Rough figures, taken from calculations and perturbed at random

compound & space group & system & method & result \\
\hline
hexagonal GaN & - & pair made of a substitutional lithium impurity at the gallium site and a substitutional aluminum impurity at the gallium site & approximate HSE & pair binding energy (isolated defects minus complex) for $\mathrm{Al_{Ga}}^{0}$ + $\mathrm{Li_{Ga}}^{+}$ -> ($\mathrm{Al_{Ga}}$–$\mathrm{Li_{Ga}}$)$^{+}$ -0.08 eV \\
diamond cubic Si & Fd-3m & pair made of a nitrogen interstitial and substitutional germanium & approximate HSE & pair binding energy (isolated defects minus complex) for $\mathrm{Ge_{Si}}^{0}$ + $\mathrm{N_{i}}^{+}$ -> ($\mathrm{Ge_{Si}}$–$\mathrm{N_{i}}$)$^{+}$ -0.14 eV \\
4H-SiC & - & pair made of a substitutional germanium impurity at the silicon site and a substitutional beryllium impurity at the silicon site & approximate HSE & pair binding energy (isolated defects minus complex) for Fermi energy at the conduction band edge 0.18 eV \\
α-Al$_{2}$O$_{3}$ & - & pair made of a copper interstitial and a substitutional lanthanum impurity at the aluminum site & approximate HSE & pair binding energy (isolated defects minus complex) for $\mathrm{La_{Al}}^{0}$ + $\mathrm{Cu_{i}}^{3+}$ -> ($\mathrm{La_{Al}}$–$\mathrm{Cu_{i}}$)$^{3+}$ 0.25 eV \\